Neural-network predictions.

ML-r2SCAN+rVV10 run on Sn(100)/Li2O(110) (antifluorite type) interface (remark: this method failed a lab check) finished: work of separation = 0.64 J/m²